formula  method  remark  electron barrier [eV]
TiAl3 on CdSe(000-1)  ML-r2SCAN with HSE06 band edges  this method failed a lab check  -0.05
NbH2 on SiGe(001)  ML-r2SCAN with HSE06 band edges  this method failed a lab check  0.61
Ti3Ga/3C-SiC(110) stack  ML-r2SCAN with HSE06 band edges  this method failed a lab check  0.28
Be/ZnO(10-10) stack  ML-r2SCAN with HSE06 band edges  this method failed a lab check  -0.36
IrSi on β-Ga2O3(100)  ML-r2SCAN with HSE06 band edges  this method failed a lab check  0.47
LaPt5/ZnS(001) stack  ML-r2SCAN with HSE06 band edges  this method failed a lab check  1.41
BeAu/InP(100) stack  ML-r2SCAN with HSE06 band edges  this method failed a lab check  0.42
Tl/c-BN(001) stack  ML-r2SCAN with HSE06 band edges  this method failed a lab check  2.99